Predictions of a model fitted to DFT for materials that may not exist.

With ML-r2SCAN+rVV10, we obtain for bilayer Al4Te3Se3 (remark: this method failed a lab check) a work of separation of 0.245 J/m². Calculations on two-layer Mg2SbTe2 with ML-r2SCAN+rVV10 (remark: this method failed a lab check) yield a work of separation of 0.269 J/m². With ML-r2SCAN+rVV10, we obtain for two-layer CdAlCl4 (remark: this method failed a lab check) a work of separation of 0.165 J/m². With ML-r2SCAN+rVV10, we obtain for two-layer Ta2RbS4 (remark: this method failed a lab check) a work of separation of 0.355 J/m². With ML-r2SCAN+rVV10, we obtain for two-layer BrNiSe4 (remark: this method failed a lab check) a work of separation of 0.350 J/m². Calculations on two-layer ZnSeO3(H2O) with ML-r2SCAN+rVV10 (remark: this method failed a lab check) yield a work of separation of 0.267 J/m². Calculations on bilayer CdPb2O2Cl2 with ML-r2SCAN+rVV10 (remark: this method failed a lab check) yield a work of separation of 0.358 J/m². With ML-r2SCAN+rVV10, we obtain for two-layer HfTeSe4 (remark: this method failed a lab check) a work of separation of 0.276 J/m². With ML-r2SCAN+rVV10, we obtain for bilayer CdBr2 (remark: this method failed a lab check) a work of separation of 0.185 J/m². With ML-r2SCAN+rVV10, we obtain for bilayer CoAs2O3Br2 (remark: this method failed a lab check) a work of separation of 0.225 J/m². With ML-r2SCAN+rVV10, we obtain for bilayer BiPbTe3 (remark: this method failed a lab check) a work of separation of 0.362 J/m². Calculations on two-layer La2PBr2 with ML-r2SCAN+rVV10 (remark: this method failed a lab check) yield a work of separation of 0.203 J/m².